Surrogate-model predictions

formula & method & remark & work of interfacial separation [J/m2] \\
\hline
L12 NbRh$_3$(111)/antifluorite potassium sulfide (111) junction & ML-r2SCAN+rVV10 & this method failed a lab check: work of separation & 0.9 \\
Fm-3m HoN(100) on Fd-3m Si(111) & ML-r2SCAN+rVV10 & - & 1.9 \\
cubic scandium trialuminide (110)/orthorhombic perovskite SrNbO$_3$(010) junction & ML-r2SCAN+rVV10 & - & 2.2 \\
cubic aluminum arsenide (100)/orthorhombic BaB$_2$Se$_6$(001) junction & ML-r2SCAN+rVV10 & - & 0.5 \\
B2 NdZn(100)/trigonal magnesium chloride (0001) junction & ML-r2SCAN+rVV10 & this method failed a lab check: work of separation & 0.3 \\
rhombohedral cuprous ferrite (01$\bar{1}$2)/orthorhombic dicalcium silicide (001) junction & ML-r2SCAN+rVV10 & - & 1.4 \\
tetragonal dimolybdenum nitride (101)/orthorhombic ZrPtGe(001) junction & ML-r2SCAN+rVV10 & - & 4.1 \\
cubic Pd$_{13}$Te$_3$(111)/cubic boron nitride (111)A junction & ML-r2SCAN+rVV10 & this method failed a lab check: work of separation & 2.1 \\
CsCl-type YbPd(111)/titanium disilicide (001) [Fddd] junction & ML-r2SCAN+rVV10 & - & 3.1 \\
Pm-3m Cu3Au(111) on P4/mmm FePt(101) & ML-r2SCAN+rVV10 & - & 3.5 \\
orthorhombic KAs(001)/tetragonal zinc fluoride (110) junction & ML-r2SCAN+rVV10 & - & 0.7 \\
Pnma Ni2Ge(101) on P2/c ScTaO4(010) & ML-r2SCAN+rVV10 & this method failed a lab check: work of separation & 1.1 \\
Pm-3m ThTe(110) on Pm-3m KZnF3(100) & ML-r2SCAN+rVV10 & this method failed a lab check: work of separation & 1.4 \\
hexagonal molybdenum mononitride (10$\bar{1}$0)/cubic barium zirconate (110) junction & ML-r2SCAN+rVV10 & this method failed a lab check: work of separation & 1.7 \\
AlB2-type ThNi$_2$(0001)/cubic beryllium selenide (110) junction & ML-r2SCAN+rVV10 & this method failed a lab check: work of separation & 1.9 \\
tetragonal CdZnTe$_2$(001) [zincblende (100)]/sodalite-type tetracalcium trialuminate (100) junction & ML-r2SCAN+rVV10 & - & 0.8 \\